Predictions of a model fitted to DFT for known or invented materials (not simulated directly)

ML-r2SCAN run on GaTi3C2 MAX phase, neutral missing Ga atom (v_Ga), Ga-rich finished: formation enthalpy = 2.71 eV